Estimates from a network trained on simulations for real and hypothetical materials (not simulated directly)

According to ML-DFT (r2SCAN), rhombohedral CeZnPN [R-3m] has a formation enthalpy of -1.2 eV atom⁻¹.